formula; space group; case; method; ρc_v [MJ/(m³ K)]
BeCdMg2S4; I-42m, #121; at a temperature of 300 K; ML-r2SCAN meta-GGA; 1.71
Al3Ga5As6P2; Pca21; at 300 K; ML-r2SCAN+rVV10; 1.69
RaSr2Ca3Ag6P6; P-3m1; at 300 K; ML-r2SCAN meta-GGA; 1.72
AlRb3S3; C2/m, #12; at a temperature of 300 K; ML-r2SCAN+rVV10; 1.26